# Learned estimates of DFT results for materials that may not exist

When tetragonal Li12OP9Sr2 (P4_2/mmc) is calculated with ML-GGA-PBEsol, the energy of formation is -0.86 eV per atom. We ran ML-r2SCAN+U on MnInPaO6 (P312) and found that its energy of formation is -2.59 eV per atom. When Li4SiIr2O7 (P321) is calculated with ML-r²SCAN, the energy of formation is -1.87 eV per atom. We ran ML-HSE on trigonal Mo2O36Tl18W (P-3) and found that its energy of formation is -0.86 eV per atom. We ran ML-r²SCAN on monoclinic AgCsI2O16P4 (Pm) and found that its energy of formation is -1.59 eV per atom. We ran ML-r2SCAN+rVV10 on rhombohedral ordered Ba1.5Sr0.5ZnTeO6 (R3m) and found that its energy of formation is -2.28 eV per atom. We ran ML-r²SCAN on monoclinic AlC4PSi2 (C2/c) and found that its energy of formation is -0.16 eV per atom. We ran ML-r2SCAN+rVV10 on monoclinic Cu2In2La (C2/m) and found that its energy of formation is -0.36 eV per atom. When EuAgV4O12 (P21/c) is calculated with ML-r²SCAN, the energy of formation is -2.48 eV per atom. When monoclinic Ag2Bi2Cs2Mn (C2/m) is calculated with ML-r²SCAN, the energy of formation is -0.26 eV per atom. We ran ML-r²SCAN on cubic AsCu3O4 (P-43m) and found that its energy of formation is -0.73 eV per atom. We ran ML-LDA on rhombohedral O3ScY (R3c) and found that its energy of formation is -3.84 eV per atom.